## La2ScSbO7 [Imma]
ML-r²SCAN results
isochoric specific heat at 298 K: 0.391 J/(g K)

## NpSe3 [P21/m]
ML-r2SCAN+rVV10 results
isochoric specific heat at 298 K: 0.208 J/(g K)

## Fe2Te3O8 [C2/c]
ML-r2SCAN+U results
isochoric specific heat at 298 K: 0.414 J/(g K)

## Mg3Mo2F12 [P-421m]
ML-r²SCAN results
isochoric specific heat at 298 K: 0.698 J/(g K)

## CsTmGeS4 [P212121]
ML-r2SCAN+rVV10 results
isochoric specific heat at 298 K: 0.316 J/(g K)

## TlLiHfSe3 [Cmcm]
ML-r²SCAN results
isochoric specific heat at 298 K: 0.223 J/(g K)

## GaCu2TeSe2 [I4/mcm]
ML-r2SCAN+rVV10 results
isochoric specific heat at 298 K: 0.296 J/(g K)

## Rb2CaNbOF7 [I-4]
ML-r²SCAN results
isochoric specific heat at 298 K: 0.566 J/(g K)

## TlZr3F15 [R-3c]
ML-r²SCAN results
isochoric specific heat at 298 K: 0.522 J/(g K)

## ScNiAs [P-62m]
ML-r²SCAN results
isochoric specific heat at 298 K: 0.391 J/(g K)

## CrMnP2 [Pmn21]
ML-r2SCAN+rVV10 results
isochoric specific heat at 298 K: 0.507 J/(g K)

## Ba3N2 (barium nitride) [Ia-3]
ML-r²SCAN results
isochoric specific heat at 298 K: 0.264 J/(g K)

## SmPrOS2 [P4/nmm]
ML-r2SCAN+rVV10 results
isochoric specific heat at 298 K: 0.303 J/(g K)

## ScPS4 (scandium thiophosphate) [Cmc21]
ML-r²SCAN results
isochoric specific heat at 298 K: 0.623 J/(g K)

## Hg2CdTe3 [Imm2]
ML-r²SCAN results
isochoric specific heat at 298 K: 0.164 J/(g K)

## Sn3ZrO8 [P-1]
ML-r²SCAN results
isochoric specific heat at 298 K: 0.388 J/(g K)

## Ca2SnSe4 [Pnma]
ML-r2SCAN+rVV10 results
isochoric specific heat at 298 K: 0.324 J/(g K)

## ErZr2Ge9 [I41/a]
ML-r²SCAN results
isochoric specific heat at 298 K: 0.286 J/(g K)

## CsSbF6 (cesium hexafluoroantimonate) [P21]
ML-r²SCAN results
isochoric specific heat at 298 K: 0.450 J/(g K)

## ZnInSbS [R3m]
ML-r2SCAN+rVV10 results
isochoric specific heat at 298 K: 0.284 J/(g K)

## Mn10Ga2Cu5O28 [R-3]
ML-r2SCAN+U+rVV10 results
isochoric specific heat at 298 K: 0.551 J/(g K)

## NiCeF6 [R-3]
ML-r2SCAN+U results
isochoric specific heat at 298 K: 0.558 J/(g K)

## AgMnPbSe4 [I4mm]
ML-r²SCAN results
isochoric specific heat at 298 K: 0.247 J/(g K)

## V(CO3)2 (vanadium(IV) carbonate) [I-42d]
ML-r2SCAN+U results
isochoric specific heat at 298 K: 0.768 J/(g K)

## RaMn2P2 [P-3m1]
ML-r2SCAN+rVV10 results
isochoric specific heat at 298 K: 0.297 J/(g K)

## TlCuZrSe3 [Cmcm]
ML-r²SCAN results
isochoric specific heat at 298 K: 0.243 J/(g K)

## Sc3SrSi [Pm-3m]
ML-r²SCAN results
isochoric specific heat at 298 K: 0.469 J/(g K)

## CuSnPtS4 [Imma]
ML-r²SCAN results
isochoric specific heat at 298 K: 0.311 J/(g K)

## Hg3SrS4 [P4/mmm]
ML-r2SCAN+rVV10 results
isochoric specific heat at 298 K: 0.227 J/(g K)

## Mo2InC [P63/mmc]
ML-r²SCAN results
isochoric specific heat at 298 K: 0.265 J/(g K)

## Ba3Na2LiP3O9F6 [P63/m]
ML-r²SCAN results
isochoric specific heat at 298 K: 0.543 J/(g K)

## BaCa5Se6 [C2/m]
ML-r2SCAN+rVV10 results
isochoric specific heat at 298 K: 0.353 J/(g K)